Estimates, from a fitted model

For each compound: ML-estimated formation enthalpy [eV/atom]; ML-estimated highest phonon frequency [cm⁻¹]; ML-estimated shear modulus [gigapascals]
Er<sub>2</sub>Ca<sub>2</sub>S<sub>3</sub>O<sub>2</sub>, -3.0, 535, 39.3
Cu<sub>4</sub>Hf<sub>3</sub> (I4/mmm, tetragonal), -0.16, 215, 55
LaC<sub>6</sub>, -0.12, 1626, 101
MgRhNd, -0.58, 254, 25.3
CaNbCo2, -0.07, 285, 38.6
MnTe6, -0.14, 180, 15.0
NdCd2, -0.41, 139, 26.5
EuIH<sub>2</sub>O<sub>2</sub>, -1.9, 2050, 19.5